# A fitted model's guesses for real and hypothetical materials (not first-principles results)

ML-r2SCAN+rVV10 and r2SCAN run on Zn₂TeS (R3m) finished: hole polaron binding = 24.1 meV
ML-r2SCAN+rVV10 and r2SCAN run on Cs₃K₂CuSb₂ (R3̄m) finished: hole polaron binding = 42 meV
ML-r2SCAN+rVV10 and r2SCAN run on Sr₄SnSe₅ (I4) finished: hole polaron binding = 64 meV
ML-r2SCAN meta-GGA run on Sr₂BiB₃O₈ (R3m) finished: hole polaron binding = 309 meV